# Estimates from a network trained on simulations for possibly hypothetical materials (not calculations)

Sr2In7Ge (P-4m2) was studied in ML-r2SCAN, where its DOS at E$_F$ equals 0.249 per eV per atom.
Within ML-r2SCAN, Pt$_6$Ga$_3$Ge$_2$B$_2$ (P$\bar{6}$2m) is found to have a DOS at E$_F$ of 0.215 per eV per atom.
Within ML-r2SCAN, Ca$_3$AlNi$_8$ (R3m) is found to have a DOS at E$_F$ of 0.74 per eV per atom.
LuPb$_2$ (I4/mmm) was studied in ML-r2SCAN, where its DOS at E$_F$ equals 0.583 per eV per atom.
Yb$_2$Hf$_2$Zr$_4$Ta$_2$Co$_{21}$ (R$\bar{3}$m) was studied in ML-r2SCAN, where its DOS at E$_F$ equals 0.89 per eV per atom.
La$_3$Pd$_2$Zn$_4$ (C2/m) was studied in ML-r2SCAN, where its DOS at E$_F$ equals 0.704 per eV per atom.
Li$_2$As$_4$Zn$_2$B (I4/mmm) was studied in ML-r2SCAN, where its DOS at E$_F$ equals 0.209 per eV per atom.
Within ML-r2SCAN, La15CeZnCu6Pt3 (Pbam) is found to have a DOS at E$_F$ of 0.95 per eV per atom.
Pu6ZnHg2Bi4Pt8 (P-4m2) was studied in ML-r2SCAN, where its DOS at E$_F$ equals 0.72 per eV per atom.
Within ML-r2SCAN, Ti$_7$Cd$_4$CuGe$_4$ (F$\bar{4}$3m) is found to have a DOS at E$_F$ of 0.462 per eV per atom.
Within ML-r2SCAN, CaCoIr (Imma) is found to have a DOS at E$_F$ of 0.588 per eV per atom.
Ti2PdCu3 (Fddd) was studied in ML-r2SCAN, where its DOS at E$_F$ equals 0.453 per eV per atom.
Within ML-r2SCAN, La$_5$Sn$_4$ (P4$_1$2$_1$2) is found to have a DOS at E$_F$ of 0.577 per eV per atom.
Within ML-r2SCAN, Ba$_8$In$_2$Bi (C2/m) is found to have a DOS at E$_F$ of 0.488 per eV per atom.
Within ML-r2SCAN, SrBGa (P213) is found to have a DOS at E$_F$ of 0.205 per eV per atom.
CaSc$_6$NbAl$_5$ (P4/mmm) was studied in ML-r2SCAN, where its DOS at E$_F$ equals 0.531 per eV per atom.